Neural-network predictions for possibly hypothetical materials (not first-principles results):

1. Ba2Sn3Sr2 (space group No. 63): ML-r2SCAN lowest plasma frequency 0.59 eV
2. B2Co4IrRhSc2 (space group No. 65): ML-r2SCAN lowest plasma frequency 2.06 eV
3. Al3Hf2Pt (space group No. 194): ML-r2SCAN lowest plasma frequency 2.71 eV
4. Ag2La8Pd3 (space group No. 65): ML-r2SCAN lowest plasma frequency 2.12 eV
5. ordered Ba0.5Sr0.5Zn (space group No. 26): ML-r2SCAN lowest plasma frequency 1.79 eV
6. Co4Pd (space group No. 87): ML-r2SCAN lowest plasma frequency 6.50 eV
7. As2Si2ThY (space group No. 166): ML-r2SCAN lowest plasma frequency 2.79 eV
8. TiTa5Se4 (space group P4/mmm): ML-r2SCAN lowest plasma frequency 1.31 eV
9. AuRbTl (space group No. 14): ML-r2SCAN lowest plasma frequency 1.56 eV
10. C2GeW4Zn (space group No. 187): ML-r2SCAN lowest plasma frequency 3.16 eV
11. As2La3Se (space group No. 139): ML-r2SCAN lowest plasma frequency 3.45 eV
12. AuLa3Rh (space group No. 63): ML-r2SCAN lowest plasma frequency 2.39 eV